formula & theory & interface dipole potential step ΔV [eV] \\
\hline
I-4 Ni3P(101) on F-43m InP(110) & ML-r²SCAN+rVV10 & 0.29 \\
cubic Nb(110) grown on rhombohedral AgInO2(01-12) & ML-r²SCAN+rVV10 & 0.29 \\
Fm-3m LiI(100) on Pnma BaCeO3(010) & ML-r²SCAN+rVV10 & 2.30 \\
rhombohedral RbIO3(11-20) grown on trigonal AlPO4(0001) & ML-r²SCAN+rVV10 & -2.60 \\
I4/mmm WSi2(001) on P-421m AgYTe2(001) & ML-r²SCAN+rVV10 & 0.47 \\
Cmcm VB(010) on Fm-3m CaS(100) & ML-r²SCAN+rVV10 & 1.58 \\
trigonal Ba3MgNb2O9(0001) grown on cubic MgS(100) & ML-r²SCAN+rVV10 & -2.74 \\
C2/m AlWO4(20-1) on F-43m InSb(110) & ML-r²SCAN+rVV10 & 1.17 \\
rhombohedral BaTiO3(11-20) grown on tetragonal MgTa2O6(100) & ML-r²SCAN+rVV10 & -1.78 \\
Fm-3m CaF2(111) on F-43m AlAs(110) & ML-r²SCAN+rVV10 & -1.84 \\
hexagonal BN(0001) grown on trigonal MgCl2(0001) & ML-r²SCAN+rVV10 & -0.02 \\
rhombohedral PdCoO2(01-15) grown on SiO2(001) [P41212] & ML-r²SCAN+rVV10 & -2.99 \\
tetragonal TaNi2(110) grown on trigonal MgBe2N2(10-11) & ML-r²SCAN+rVV10 & 2.00 \\
cubic Al(111) grown on rhombohedral Ba3Nb2O8(01-12) & ML-r²SCAN+rVV10 & 1.94 \\
orthorhombic CaNb2O4(100) grown on orthorhombic ZnAs(010) & ML-r²SCAN+rVV10 & -0.50 \\
tetragonal W5Si3(110) grown on cubic Li2S(110) & ML-r²SCAN+rVV10 & 1.67 \\
tetragonal InGaSb2(100) [zincblende (110)] grown on tetragonal ZnSiAs2(110) & ML-r²SCAN+rVV10 & -0.41 \\
rhombohedral Sr3P2O8(01-12) grown on monoclinic HfSe3(10-1) & ML-r²SCAN+rVV10 & -1.32 \\
orthorhombic InGaN2(110) [wurtzite (10-10)] grown on trigonal SiO2(10-11), coincidence cell 2 & ML-r²SCAN+rVV10 & -2.57 \\
cubic LaH2(111) grown on hexagonal BN(0001) & ML-r²SCAN+rVV10 & 0.53 \\
cubic Rb2Se(111) grown on cubic AlP(110) & ML-r²SCAN+rVV10 & -1.31 \\
cubic Ag(111) grown on tetragonal CuGaS2(101) & ML-r²SCAN+rVV10 & -0.44 \\
triclinic HfZrO4(101) [baddeleyite (-101)] grown on cubic Ca2Ta2O7(110) & ML-r²SCAN+rVV10 & 0.19 \\
monoclinic NdS2(100) grown on rhombohedral Al2O3(0001) & ML-r²SCAN+rVV10 & 0.57 \\